Estimates from a network trained on simulations for known or invented materials (not first-principles results)

At the ML-r2SCAN+rVV10 level, Ba8Tl4Sn7Se7N14 [Cm] shows an energy separation between the two highest valence bands of 0.057 eV.
At the ML-r²SCAN level, AsBO3Sr3 [P6_3/mmc] shows an energy separation between the two highest valence bands of 0.008 eV.
According to ML-r²SCAN, Li3TaO4 (lithium orthotantalate) [I-43m] has an energy separation between the two highest valence bands of 0.000 eV.
At the ML-r2SCAN+rVV10 level, AgBr6InSe [P312] shows an energy separation between the two highest valence bands of 0.061 eV.
At the ML-r²SCAN level, ordered CaTa0.5Nb1.5Bi2O9 [C2/m] shows an energy separation between the two highest valence bands of 0.016 eV.
According to ML-r²SCAN, F5SbZn [C2/c] has an energy separation between the two highest valence bands of 0.238 eV.
According to ML-r2SCAN+rVV10, BRbSe7Ti [P3_221] has an energy separation between the two highest valence bands of 0.020 eV.
According to ML-r²SCAN, O4PoSe [Ima2] has an energy separation between the two highest valence bands of 0.154 eV.
At the ML-r2SCAN+rVV10 level, Ga2HgPb2S9U [P2_12_12] shows an energy separation between the two highest valence bands of 0.002 eV.
According to ML-r²SCAN, BaGeRa [P-62c] has an energy separation between the two highest valence bands of 0.052 eV.
According to ML-r2SCAN+rVV10, SeTe2Y2 [Ibam] has an energy separation between the two highest valence bands of 0.480 eV.
According to ML-r²SCAN, O9PRbS2 [P2_12_12_1] has an energy separation between the two highest valence bands of 0.001 eV.
According to ML-r2SCAN+rVV10, Br5Cs2P [I4mm] has an energy separation between the two highest valence bands of 0.741 eV.
According to ML-r²SCAN, O13P4Rb2Ti [P-1] has an energy separation between the two highest valence bands of 0.003 eV.
At the ML-r²SCAN level, Ba3Ge2H3N7Na4 [P-42m] shows an energy separation between the two highest valence bands of 0.001 eV.
According to ML-r2SCAN+rVV10, TaTcS4 [Pm] has an energy separation between the two highest valence bands of 0.494 eV.
According to ML-r²SCAN, SiHgGePdO7 [P-1] has an energy separation between the two highest valence bands of 0.138 eV.
At the ML-r2SCAN+rVV10 level, NaSrCaMg2Bi3 [C2/c] shows an energy separation between the two highest valence bands of 0.112 eV.
At the ML-r2SCAN+rVV10 level, Al2CaCl8 [I4_1/acd] shows an energy separation between the two highest valence bands of 0.001 eV.
According to ML-r2SCAN+rVV10, C10H12Br4N2Pb [C2/m] has an energy separation between the two highest valence bands of 0.343 eV.
According to ML-r²SCAN, GaRbSe3 [P2_1/c] has an energy separation between the two highest valence bands of 0.003 eV.
At the ML-r²SCAN level, Al2S7Sb2Tl2 [P-3m1] shows an energy separation between the two highest valence bands of 0.061 eV.
According to ML-r2SCAN+rVV10, Al4As2Se3 [P-3m1] has an energy separation between the two highest valence bands of 0.075 eV.
According to ML-r2SCAN+rVV10, LaBTeSe [P21/c] has an energy separation between the two highest valence bands of 0.041 eV.
According to ML-r2SCAN+rVV10, Ba2BiS5Tl [Cmc2_1] has an energy separation between the two highest valence bands of 0.229 eV.
At the ML-r²SCAN level, Ba3Bi2O6 [P-1] shows an energy separation between the two highest valence bands of 0.003 eV.
At the ML-r²SCAN level, HfSiGeP2RuO12 [I-42d] shows an energy separation between the two highest valence bands of 0.009 eV.
According to ML-r²SCAN, InLi4S8Sc3 [R-3m] has an energy separation between the two highest valence bands of 0.002 eV.
At the ML-r2SCAN+rVV10 level, BiCl6Li2Na [R-3] shows an energy separation between the two highest valence bands of 0.565 eV.
According to ML-r2SCAN+rVV10, Cs3BrF2 [P-3m1] has an energy separation between the two highest valence bands of 0.003 eV.
At the ML-r2SCAN+rVV10 level, Ag2ClHgI3 [Cm] shows an energy separation between the two highest valence bands of 0.033 eV.
At the ML-r2SCAN+rVV10 level, As3KLi4Sn [P-4n2] shows an energy separation between the two highest valence bands of 0.006 eV.